Surrogate-model predictions for real and hypothetical materials.

tetragonal SrRu$_2$O$_6$ (space group No. 136); ML-r²SCAN; elastic stiffness constant C$_{66}$ 151.9 GPa
tetragonal Zr$_5$WNi$_4$ (space group No. 123); ML-r²SCAN; elastic stiffness constant C$_{66}$ 42.3 GPa